| formula | symmetry | case | theory | remark | result |
|---|---|---|---|---|---|
| Sr₃SnS₄ | Pmm2 | T = 300 K | ML-r2SCAN+rVV10 | - | lattice thermal conductivity κ_pure of isotopically pure material 2.95 W m⁻¹ K⁻¹ |
| VFe₄Rh | Cmmm | - | ML-r²SCAN | - | plasma frequency 4.38 eV |
| gallium arsenide (110) covered by MoIr₃ | - | - | ML-r2SCAN with HSE06 band edges | this method failed a lab check | φBn 0.44 eV |
| SrAl2TeO6 | C2/c | - | ML-r²SCAN | - | formation energy -2.62 eV atom⁻¹ |
| Ag₂SnO₂S | Cmc2₁ | Ag_Sn | ML-r2SCAN+rVV10 with HSE06 band edges | further charges may be stable | charge-state transition level (0/1−) referenced to the VBM 0.69 eV |
| InAlSb₂ | P4̄m2 | Sbᵢ | ML-HSE | further charges may be stable | charge-state transition level (1+/0) referenced to the VBM 0.50 eV |
| LuTa7O19 | P-6c2 | neutral Ta vacancy, Ta-rich | ML-r2SCAN+U | - | E_f 15.32 eV |
| Hg₂CdSeS₂ | Cmc2₁ | Hᵢ | an ML model of the study of a defect (r2SCAN, against HSE06's band edges) | further charges may be stable | E_form (mid-gap Fermi level, growth conditions favoring the defect) 0.58 eV |
| Rh | Fm-3m | dilute C solute | ML-r²SCAN | - | enthalpy of solution from the pure element 1.94 eV |
| Nb4WC5 | I4/m | - | ML-r²SCAN | - | predicted band-gap energy 0.00 eV |
| Ca₅Y₂ZrTi₂O₁₅ | P2₁ | - | ML-HSE | - | predicted band-gap energy 4.36 eV |
| Cs₂Sc₂US₆ | C2/m | - | ML-r2SCAN+rVV10 | - | me* 6.8 m_0 |